Ag2Ge3Pd (space group Fmmm) | ML-r2SCAN | interband ε2 (0.75 eV): 62
O4SnTe (space group Cmcm) | ML-r2SCAN | volume: 14.2 Å³/atom
AlIn2NbO10Sr3 (space group Cmm2), for T = 300 K | ML-r2SCAN | frequency below which heat is carried (50%): 56.0 cm-1
ordered PbZr0.5Ti0.5O3 (space group I4mm), O-site Ge | ML-r2SCAN, against HSE06's band edges | defect's deepest level, from the nearer band edge: 1.16 eV
Ca2HfO6Sn (space group P2_1/c) | ML-HSE06 | refractive index: 1.94
Al2LaPt2Y (space group Cmm2) | ML-r2SCAN | plasmonic quality −ε1/ε2 at 633 nm: 0.25
Ge3H3ILiN3O3 (space group R3m) | ML-r2SCAN and r2SCAN+rVV10 | refractive index: 1.95
F7Rb3Te (space group Cm) | ML-r2SCAN | formation energy with spin-orbit coupling: -2.69 eV/atom